README: all listed values are machine-learned estimates of what the stated method would give and should not be cited as calculations or measurements. Some random noise has been added.

Next is the defect in elemental silicon-I made by adding the Mo_i defect to a complex of one vacancy and four Zn on adjoining lattice sites, where ML-DFT-HSE06 puts the attachment energy (one extra neutral interstitial joining a neutral cluster, positive if bound) at 2.6 eV.
The predicted binding energy of the added interstitial for an extra Pd atom between lattice sites held at a vacancy decorated with one S on adjacent substitutional sites in diamond-cubic Ge (Fd-3m) (remark: all defects neutral), using ML-DFT-HSE06, is 2.7 eV.
In the case of an extra Ru atom between lattice sites attached to a vacant site bordered by two B in substitutional positions in diamond-cubic Ge (Fd-3m) (remark: all defects neutral), the incremental interstitial binding energy from ML-DFT-HSE06 is about 4.8 eV.
ML-DFT-HSE06 | an interstitial W atom added to a vacancy with one S on neighbouring lattice sites in diamond-cubic germanium | attachment energy (one extra neutral interstitial joining a neutral cluster, positive if bound) | 3.0 eV
